Machine-learning estimates, not calculations

surrogate r2SCAN+rVV10 run on La(0001) [P6_3/mmc]/SrNb2O6(101) [P2_1/c] stack (remark: this method failed a lab check: work of separation) finished: work of separation W_sep = 1.75 J/m2
surrogate r2SCAN+rVV10 run on K(100) [Im-3m]/CaTiO3(010) [Pnma] stack (remark: this method failed a lab check: work of separation) finished: work of separation W_sep = 1.15 J/m2